Estimated by a model fitted to DFT

cubic HfC (100) deposited on rhombohedral KNdTe2 (10-14); ML-estimated r2SCAN+rVV10 (remark: this method failed a lab check: work of separation); work of separation: 0.68 J m-2
Ta(110) on BeAl2O4(101) (olivine structure); ML-estimated r2SCAN+rVV10 (remark: this method failed a lab check: a work of adhesion's change between two substrates); work of separation: 2.17 J m-2
rhombohedral IrF3 (10-14) deposited on orthorhombic ScAlO3 (100); ML-estimated r2SCAN+rVV10; work of separation: 2.97 J m-2
cubic BaNbO3 (100) deposited on tetragonal CuAlSe2 (110); ML-estimated r2SCAN+rVV10 (remark: this method failed a lab check: work of separation); work of separation: 0.99 J m-2